Estimates, from a fitted model

# ML-estimated electrical resistivity [μΩ cm]; ML-estimated formation energy [eV per atom]; ML-estimated Debye temperature θ_D [kelvin]
Tb2Nb2C3 | 65, -0.67, 435
Ga2Pd | 14.8, -0.51, 247
EuNi2Si2 | 50.0, -0.70, 328
BaZn2Ag2 | 32.5, -0.21, 173
Ta4Nb5 | 17.3, -0.04, 255
Eu2ZnFe3 | 153, -0.08, 239
Sc2Fe3Bi2 | 200, -0.37, 261
Na24Ge136 | 88, -0.03, 281
VGe | 121, -0.34, 480
Eu2Mn2Si2Ge | 420, -0.61, 302
Cr3RhSn | 173, -0.13, 339
tetragonal PrSn2Rh2 (space group I4/mmm, no. 139) | 56, -0.81, 252
W4Nd2Al3N3 | 122, -0.64, 339
PrOs4Bi12 | 252, -0.02, 166
CeSn5Ir | 65, -0.53, 224
Zr10Al6Ni | 85, -0.50, 351
Rb(RhP)2 | 60, -0.81, 267
Cd2SiNi3 | 16.7, -0.27, 329
YbPr4Co15Si4Ge10 | 58, -0.55, 387
CuGeNi (space group P63/mmc) | 21.5, -0.19, 343
Ce2.85Eu0.15InC0.934N0.025 | 203, -0.52, 210
Ta6I3O2 | 189, -0.97, 170
Zn3O | 41.0, -0.64, 286
Mn7O3 | 168, -1.06, 439
Li6Ca2Zn3Ni2Ge5 | 34.3, -0.43, 352
Hf3Au | 54, -0.37, 235
NdVFeO | 314, -1.44, 334
Co2Ir3C6 | 117, 0.16, 381
ErFe2B2C | 98, -0.46, 481
Yb5Mn2B6 | 137, -0.47, 345
Zr5As3 | 341, -1.15, 311
CePd0.56Ge1.44 | 117, -0.91, 268